Estimates from a network trained on simulations for materials that may not exist (not first-principles results):

Q: What does ML-r2SCAN give for Y2Ga2Ni2Te5 [Pm]?
A: The estimated VBM–CBM gap is 0.0 eV.

Q: What does ML-r2SCAN give for PrEr₂Mg₃Sb₆Pd₆ [P6₃/mmc] (remark: 4f levels left out)?
A: The estimated VBM–CBM gap is 0.0 eV.